Machine-learning estimates, not calculations

Compound	Theory	Remark	Result
Fm-3m PtSn2(110) on Pm-3m BaSnO3(110)	surrogate r2SCAN+rVV10	this method failed a lab check: work of separation	interface separation energy 1.1 J/m^2
Nb3Te4(10-10)/Cu6Sn5(001) stack	surrogate r2SCAN+rVV10	-	interface separation energy 1.3 J/m^2
CuPd(110) deposited on InTaO4(010)	surrogate r2SCAN+rVV10	this method failed a lab check: a work of adhesion's change between two substrates	work of interfacial separation per unit area 1.5 J/m^2
YScO3(001)/LaOF(100) stack	surrogate r2SCAN+rVV10	-	interface separation energy 1.6 J/m^2
Cu(111)/AgCuS(001) stack	surrogate r2SCAN+rVV10	this method failed a lab check: work of separation	interface separation energy 2.1 J/m^2
TbTe(100)/rhombohedral GeTe(11-20) stack	surrogate r2SCAN+rVV10	this method failed a lab check: work of separation	interface separation energy 0.8 J/m^2
Cr(110)/CoSi2(110) stack	surrogate r2SCAN+rVV10	-	interface separation energy 4.1 J/m^2
Nb(100)/CeO2(110) stack	surrogate r2SCAN+rVV10	this method failed a lab check: work of separation	interface separation energy 2.8 J/m^2
TiGa3(001)/SiC2N4(110) stack	surrogate r2SCAN+rVV10	this method failed a lab check: work of separation	interface separation energy 0.6 J/m^2
ScB2(0001)/ZnTe(111)A stack	surrogate r2SCAN+rVV10	this method failed a lab check: work of separation	interface separation energy 1.8 J/m^2
Cmcm CaAg(010) on P63mc CdS(10-10)	surrogate r2SCAN+rVV10	this method failed a lab check: work of separation	interface separation energy 1.4 J/m^2
CdAs2O6(10-12)/K2PtCl4(001) stack	surrogate r2SCAN+rVV10	-	interface separation energy 0.5 J/m^2
Be(0001)/PbSe(110) stack	surrogate r2SCAN+rVV10	this method failed a lab check: work of separation	interface separation energy 0.8 J/m^2
β-W(110)/YGe(010) stack	surrogate r2SCAN+rVV10	-	interface separation energy 3.3 J/m^2
P-4m2 HgCdTe2(001) [zincblende (100)] on Pm-3m Mg3NF3(100)	surrogate r2SCAN+rVV10	-	interface separation energy 0.3 J/m^2
Bi2Ru2O7(111)/NbPd3(101) stack	surrogate r2SCAN+rVV10	-	interface separation energy 4.2 J/m^2
SrZnO2(101)/Ca2ZnN2(110) stack	surrogate r2SCAN+rVV10	-	interface separation energy 0.9 J/m^2
Pmmn Cu3Ge(001) on P63/mmc Na3P(10-10)	surrogate r2SCAN+rVV10	this method failed a lab check: work of separation	interface separation energy 1 J/m^2
Cu15Si4(110)/HoAuSn(110) stack	surrogate r2SCAN+rVV10	this method failed a lab check: work of separation	interface separation energy 2.5 J/m^2
Mo(110)/FeAs2(010) stack	surrogate r2SCAN+rVV10	this method failed a lab check: work of separation	interface separation energy 3.4 J/m^2
LaZn(110)/InGaSb2(001) [zincblende (100)] stack	surrogate r2SCAN+rVV10	this method failed a lab check: work of separation	interface separation energy 1.7 J/m^2
AgI(110)/Te3SeO8(001) stack	surrogate r2SCAN+rVV10	-	interface separation energy 0.2 J/m^2
P63/mmc Hf(0001) on Fd-3m YPt2(100)	surrogate r2SCAN+rVV10	-	interface separation energy 4.1 J/m^2
I41/amd NbBO4(100) on I-42d ZnCN2(110)	surrogate r2SCAN+rVV10	-	interface separation energy 0.7 J/m^2